Surrogate-model predictions

compound & functional & remark & work per unit area to separate the interface into two free surfaces [J/m²] \\
\hline
Fm-3m Ir(111) on Fm-3m Al(110) & ML-estimated r²SCAN+rVV10 & - & 5 \\
Fd-3m ScNi$_{2}$ (111)/P6$_{3}$/mmc PtSb (10-10) & ML-estimated r²SCAN+rVV10 & - & 2.9 \\
Fd-3m PrPt$_{2}$ (111)/P6/mmm La$_{10}$Si$_{8}$O$_{3}$ (10-10) & ML-estimated r²SCAN+rVV10 & - & 2.6 \\
Cmcm InPO$_{4}$ (011)/Fm-3m SrO (100) & ML-estimated r²SCAN+rVV10 & - & 0.7 \\
Cmcm ScGe$_{2}$ (010)/C2/m Nb$_{2}$Se (100) & ML-estimated r²SCAN+rVV10 & - & 1.9 \\
P4/nmm AcOCl (001)/P4$_{2}$/mnm TiO$_{2}$ (100) & ML-estimated r²SCAN+rVV10 & - & 0.5 \\
Pnnm NiSb$_{2}$ (010)/Pm-3m Ni$_{3}$Ge (100) & ML-estimated r²SCAN+rVV10 & - & 2.9 \\
P6$_{3}$/mmc Ru$_{2}$B$_{3}$ (10-12)/I4$_{1}$/a BaMoO$_{4}$ (101) & ML-estimated r²SCAN+rVV10 & this method failed a lab check: work of separation & 1.3 \\
I-4 Zr$_{3}$Te (100)/P6$_{3}$/mmc MgMoN$_{2}$ (10-12) & ML-estimated r²SCAN+rVV10 & this method failed a lab check: work of separation & 3.2 \\
Fm-3m Ac(110) on P-6m2 WC(10-10) & ML-estimated r²SCAN+rVV10 & - & 2.8 \\
Fm-3m Au (111)/R-3 CrGeTe$_{3}$ (0001) & ML-estimated r²SCAN+rVV10 & this method failed a lab check: work of separation & 0.7 \\
C2/m Ni$_{3}$Sn$_{4}$ (100)/Pbam Ru$_{5}$Si$_{3}$ (010) & ML-estimated r²SCAN+rVV10 & - & 3.6 \\